Surrogate-model predictions.

We ran ML-r²SCAN+rVV10 on the (20-1) surface of BaS2F10 [C2/c] (from the bulk band edges) and found that its ionisation energy is 8.17 eV.
When the (101) face of Rb₂AgCl₃ [Pnma, No. 62] (from the bulk band edges) is calculated with ML-hybrid DFT (HSE06), the ionisation energy is 6.10 eV.
We ran ML-r²SCAN+rVV10 on the (001) face of Ba₃BPS₇ [Pnma, No. 62] (from the bulk band edges) and found that its ionisation energy is 5.72 eV.
We ran ML-DFT (r2SCAN) on the (0001) face of La₂O₂(CN₂) [P3̄m1, No. 164] (from the bulk band edges) and found that its ionisation energy is 5.60 eV.
When the (112̄0) face of Rb₁₂Sb₄Te₉S₃ [P3̄1m, No. 162] (from the bulk band edges) is calculated with ML-hybrid DFT (HSE06), the ionisation energy is 3.68 eV.
We ran ML-hybrid DFT (HSE06) on the (001) surface of Rb2PtO2 [I4/mmm] (from the bulk band edges) and found that its ionisation energy is 3.38 eV.
When the (001) face of RaGeS₃ [P2₁/c, No. 14] (from the bulk band edges) is calculated with ML-hybrid DFT (HSE06), the ionisation energy is 5.65 eV.
When the (101) surface of PbZr3O7 [P21/m] (from the bulk band edges) is calculated with ML-DFT (r2SCAN), the ionisation energy is 5.95 eV.
When the (110) face of WSb₂O₆ [P2₁/c, No. 14] (from the bulk band edges) is calculated with ML-hybrid DFT (HSE06), the ionisation energy is 7.09 eV.
We ran ML-hybrid DFT (HSE06) on the (0001) surface of Sr3(BO3)2 [R-3c] (from the bulk band edges) and found that its ionisation energy is 5.82 eV.
When the (100) face of Cu₂Te₂O₅Br₂ [P4̄, No. 81] (from the bulk band edges) is calculated with ML-hybrid DFT (HSE06), the ionisation energy is 7.67 eV.
When the (110) face of HfSn₂O₆ [P4₂/mnm, No. 136] (from the bulk band edges) is calculated with ML-DFT (r2SCAN), the ionisation energy is 8.15 eV.
When the (001) face of Ca₂SnGeSO₉ [C2/c, No. 15] (from the bulk band edges) is calculated with ML-DFT (r2SCAN), the ionisation energy is 7.07 eV.
We ran ML-r²SCAN+rVV10 on the (100) face of Zn₃SeO₂ [Fdd2, No. 43] (from the bulk band edges) and found that its ionisation energy is 5.97 eV.
We ran ML-hybrid DFT (HSE06) on the (311̄) face of K₂SmP₂S₇ [C2, No. 5] (from the bulk band edges) (remark: 4f levels left out) and found that its ionisation energy is 6.15 eV.
When the (101) face of ZnPtS₂ [P4₂/mmc, No. 131] (from the bulk band edges) is calculated with ML-DFT (r2SCAN), the ionisation energy is 5.63 eV.
When the (111) surface of K6H2Cl3F [C2/m] (from the bulk band edges) is calculated with ML-hybrid DFT (HSE06), the ionisation energy is 4.99 eV.
We ran ML-hybrid DFT (HSE06) on the (010) face of K₉BaY₂Ag₆O₁₈ [Cc, No. 9] (from the bulk band edges) and found that its ionisation energy is 4.47 eV.
We ran ML-hybrid DFT (HSE06) on the (102̄) face of AcSc₃(BO₃)₄ [C2/c, No. 15] (from the bulk band edges) and found that its ionisation energy is 7.71 eV.
When the (011) face of Ho₂Te₃ [Fddd, No. 70] (from the bulk band edges) is calculated with ML-hybrid DFT (HSE06) (remark: 4f levels left out), the ionisation energy is 5.39 eV.
We ran ML-r²SCAN+rVV10 on the (010) surface of Ga2S3 [Cc] (from the bulk band edges) and found that its ionisation energy is 6.17 eV.
When the (110) face of RaLaAlO₄ [P2₁2₁2₁, No. 19] (from the bulk band edges) is calculated with ML-DFT (r2SCAN), the ionisation energy is 4.95 eV.
When the (101) face of Ca₂SnO₄ [Pbca, No. 61] (from the bulk band edges) is calculated with ML-hybrid DFT (HSE06), the ionisation energy is 5.94 eV.
We ran ML-hybrid DFT (HSE06) on the (010) face of BaMgF₄ [Cmc2₁, No. 36] (from the bulk band edges) and found that its ionisation energy is 9.84 eV.
We ran ML-hybrid DFT (HSE06) on the (101̄1) face of Rb₃Lu₃VTe₆S [R3̄m, No. 166] (from the bulk band edges) and found that its ionisation energy is 4.24 eV.
We ran ML-hybrid DFT (HSE06) on the (001) face of Mg₂Si₅N₈ [P2₁, No. 4] (from the bulk band edges) and found that its ionisation energy is 6.54 eV.
When the (101̄1) face of K₃P [P6₃/mmc, No. 194] (from the bulk band edges) is calculated with ML-DFT (r2SCAN), the ionisation energy is 1.96 eV.
When the (010) surface of RuSbTe [P21/c] (from the bulk band edges) is calculated with ML-hybrid DFT (HSE06), the ionisation energy is 5.23 eV.
When the (001) face of Ag₂Fe₄S₇ [P2₁, No. 4] (from the bulk band edges) is calculated with ML-hybrid DFT (HSE06), the ionisation energy is 6.74 eV.
We ran ML-r²SCAN+rVV10 on the (100) face of BiIn₂Te₄ [P4/nnc, No. 126] (from the bulk band edges) and found that its ionisation energy is 5.71 eV.
We ran ML-hybrid DFT (HSE06) on the (110) face of HfTlGa₂PbF₁₁ [Amm2, No. 38] (from the bulk band edges) and found that its ionisation energy is 8.46 eV.
When the (111) surface of PbBiS2F [P4/nmm] (from the bulk band edges) is calculated with ML-hybrid DFT (HSE06), the ionisation energy is 5.14 eV.